Rough figures, taken from calculations and perturbed at random.

The table lists the approximate r2SCAN minimum segregation energy for ruthenium in titanium at 400 K as -1.1 eV.
For a Σ19(116) grain boundary in Mo with C in hole 3 and S for its roomy atom and O for its tight atom, approximate r2SCAN gives the GB segregation energy E_seg per defect as -1.62 eV.
Using approximate r2SCAN+rVV10, we find that the W_sep for I4/mcm Ta2Ni(211) on I4/mmm Ba2PbO4(001) (remark: this method failed a lab check: work of separation) is 3.2 J/m².
Estimated site-energy difference ΔE (In0.5Al0.5P interior − In0.5Ga0.5P interior) for Mn in place of Al, Ga or In at the interface of In0.5Al0.5P on In0.5Ga0.5P(001) (1.55×10¹⁴ per cm²) (approximate HSE06): 0.2 eV.
Evaluating the change in the band offsets of GaAs relative to Ge for Pb_Ge at the GaAs/Ge(110) heterointerface (1.46×10¹⁴ cm⁻²) with approximate HSE06 gives about 0.05 eV.
With exchange and correlation described by approximate r2SCAN+rVV10 with HSE06 band edges, the band offset CBM(Sc2S3) − CBM(CuAlTe2) for the orthorhombic Sc2S3(001)/chalcopyrite CuAlTe2(110) heterojunction is about -1.5 eV.
For P63/mmc InSe(0001) on P-1 In4Sn3O12(001), the W_sep at the approximate r2SCAN+rVV10 level of theory is 0.51 J/m².
Approximate r2SCAN | a pair made of a Sc dopant on a Ga site and a Ca dopant on a Ga site in wurtzite gallium nitride | complex binding energy for Ca_{Ga}^1- + Sc_{Ga}^0 ⇌ (Ca_{Ga}-Sc_{Ga})^1- (positive = bound) | 0.41 eV
We consider a pair made of the H interstitial and the H interstitial in rutile germanium dioxide, for which the approximate r2SCAN complex binding energy for H_{i}^1+ + H_{i}^1+ ⇌ (H_{i}-H_{i})^2+ (positive = bound) is about -0.21 eV.
If approximate HSE06 is used for a pair made of the H interstitial and a Ge dopant on a La site in A-type lanthanum oxide, the resulting metastable (2+/1+) double donor level below the conduction band is about 1.5 eV.
